Estimated by a model fitted to DFT

ML-estimated HSE06 predicts that C at a site normally held by Si and Nb at a site normally held by Si on neighbouring sites in diamond cubic Si has a binding energy evaluated at the conduction band's bottom of 0.5 eV.

surrogate HSE06 predicts that the Ag_Al-N_O pair in theta-Al2O3 (space group C2/m) has a binding energy of the complex formed via Ag_Al(0) + N_O(+3) → Ag_Al–N_O(+3) of 3.23 eV.

ML-HSE06 gives Se on O's site next to Zr on La's site in hexagonal La2O3 (space group P-3m1) a fixed-charge binding energy (q = +1) of 0.7 eV.

ML-predicted HSE06 predicts that an extra Li atom between lattice sites directly beside N occupying one O site in ferroelectric orthorhombic HfO2 has a binding energy for N_O(-1) + Li_i(+1) → N_O–Li_i(0) of 0.36 eV.

ML-estimated HSE06 gives the C-on-N substitution directly beside P occupying one Al site in wurtzite AlN (space group P63mc) a fixed-charge binding energy (q = +1) of 2.39 eV.

ML-HSE06 predicts that a missing zirconium atom paired with a Li_i interstitial in monoclinic ZrO2 has a binding energy (positive if they attract) (v_Zr(-2) + Li_i(+1) → v_Zr–Li_i(-1)) of 2.62 eV.

ML-estimated HSE06 gives Pt_int, q = 0 in CaF2 (space group Fm-3m) (fluorite-type) a migration enthalpy of 1.07 eV.

ML-estimated HSE06 predicts that a B atom occupying a Ga site paired with Ba replacing a Ga atom in wurtzite GaN (space group P63mc) has a binding energy of the complex formed via B_Ga(0) + Ba_Ga(+1) → B_Ga–Ba_Ga(+1) of 1.22 eV.

ML-HSE06 gives the Mn_Y substitutional defect paired with one Mn atom in an interstitial position at nearest-neighbour distance in bixbyite Y2O3 a binding energy associated with Mn_Y(-1) + Mn_i(-1) → Mn_Y–Mn_i(-2) of 0.74 eV.

estimated HSE06 gives Sr on Ge's site next to interstitial Li in diamond-cubic Ge a binding energy for Sr_Ge(0) + Li_i(+1) → Sr_Ge–Li_i(+1) of 0.5 eV.

ML-estimated HSE06 gives iodine in place of one oxygen atom beside boron substituting for germanium in quartz-type GeO2 a binding energy, neutral complex from neutral partners of 5.49 eV.

surrogate r2SCAN gives O substituting C and migrating via a C vacancy with charge -2 in SiC (space group F-43m) (3C) a rate-limiting migration barrier of 4.29 eV.

ML-HSE06 predicts that a lutetium atom occupying a molybdenum site next to phosphorus in place of one sulfur atom in 2H-MoS2 has an energy gain upon Lu_Mo(-1) + P_S(-1) + 2 h⁺ → Lu_Mo–P_S(0) of 0.23 eV.

estimated HSE06 predicts that a single N interstitial as a nearest neighbour of Cl at a site normally held by C in diamond (C) has a defect-pair binding energy for Cl_C(+1) + N_i(0) → Cl_C–N_i(+1) of 4.32 eV.

ML-predicted HSE06 gives interstitial H next to interstitial vanadium (V, which isn't a vacancy) in β-Si3N4 (space group P63/m) (remark: shallow levels aren't counted) a (0/-1) charge transition level above the VBM of 4.67 eV.

ML-estimated HSE06 predicts that a complex of Sr substituting for In and the O vacancy in cubic In2O3 has a charge-neutral pair binding energy of 3.01 eV.